Estimates only: a machine-learned model predicted what each named method would give, and no value below is a calculation or measurement. Some random noise has been added.

The ML-estimated HSE06 prediction for the attachment energy (one extra neutral interstitial joining a neutral cluster, positive if bound) of the complex formed when a single Co interstitial joins a cluster of three N substituted next to a vacancy in Si is 1.4 eV.
If you need the attachment energy (one extra neutral interstitial joining a neutral cluster, positive if bound) for the complex formed when interstitial Mo joins a vacant site bordered by two C in substitutional positions in Ge, ML-estimated HSE06 gives about 4.8 eV.
With the ML-estimated HSE06 functional, the total binding energy (energy released on assembling the neutral cluster from isolated neutral defects) for a vacancy decorated with one Sn and three Sb on adjacent substitutional sites in Ge works out to 5.13 eV.
In ML-estimated HSE06, the overall cluster binding energy (all species neutral, positive when more stable than the fully separated parts) associated with a vacant site bordered by two Bi and one Zn in substitutional positions in silicon is about 5.92 eV.
The capture energy (drop in energy on adding one neutral interstitial to the neutral cluster) for the dopant-decorated vacancy In4V in germanium after capturing the Ni_i defect, according to ML-estimated HSE06, is about 1.6 eV.
Question: For Sc at an interstitial site and a substitutional Ni atom on neighbouring sites in Si (Fd-3m), what is the pair binding strength (energy by which the neutral pair lies below its separate neutral constituents) in ML-estimated HSE06? Answer: 1.9 eV.
If you need the complex binding energy (sum of the two neutral formation energies minus that of the neutral pair) for Br on the Ge sublattice as a nearest neighbour of the Mo_Ge substitutional defect in germanium, ML-estimated HSE06 gives 1.53 eV.
Question: For the defect in silicon made by adding the Ta_i defect to the AsV cluster, what is the interstitial trapping energy (energy before capture minus energy after, neutral charge states throughout) in ML-estimated HSE06? Answer: about 3.1 eV.
ML-estimated HSE06 defect-pair binding energy (all species neutral, positive for attraction) for one Sr atom in place of a host Si atom directly beside interstitial Al in silicon: about 2.97 eV.
For the vacancy-centred Zn2N2V cluster in Ge (remark: all defects neutral), the total binding energy at the ML-estimated HSE06 level of theory is 5.2 eV.
